Machine-learning estimates, not calculations

formula	space group	case	functional	result
sapphire (Al2O3)	-	1NN complex of Fe on the Al sublattice with one C atom in place of a host O atom	estimated HSE06	pair binding energy (C_O(-2) + Fe_Al(-1) → C_O–Fe_Al(-3)) -0.31 eV
HfZrO4	Pc	1NN complex of the Ta-on-Zr substitution with the Sr_Hf substitutional defect, an ordered alloy	estimated HSE06	complex binding energy, Sr_Hf(0) + Ta_Zr(+1) → Sr_Hf–Ta_Zr(+1) 0.22 eV
monoclinic HfO2	-	Be_Hf-Sr_Hf complex	ML-estimated HSE06	fixed-charge binding energy for Be_Hf(-2) + Sr_Hf(-2) → Be_Hf–Sr_Hf(-4) -0.15 eV